Predictions of a model fitted to DFT (not simulated directly).

crystal  symmetry  case  method  ionization energy [eV]
monoclinic O5Y2Zr  C2/c  (11-2) face  ML-r2SCAN  6.2
tetragonal CuLi2O4  I41/a  (001) face  ML-r2SCAN+U+rVV10  6.1